Machine-learning estimates, not calculations

formula; symmetry; system; method; result
bixbyite Y2O3; -; complex of the Sr-on-Y substitution and one Hf atom in place of a host Y atom at nearest-neighbour separation; ML-predicted HSE06; binding energy of the neutral pair 5.02 eV
rhombohedral LaAlO3; R-3c; complex of calcium replacing a lanthanum atom and interstitial nitrogen; ML-HSE06; fixed-charge binding energy for Ca_La(-1) + N_i(-1) → Ca_La–N_i(-2) 0 eV
β-Si3N4; P63/m; B on Si's site next to Zr on Si's site; ML-HSE06; neutral complex dissociation energy 0.45 eV
monoclinic hafnia; P21/c, #14; vanadium interstitial defect adjacent to a missing oxygen atom; ML-HSE06 hybrid DFT; pairing energy (positive means attraction) for E_F = E_v + E_g/2 -0.14 eV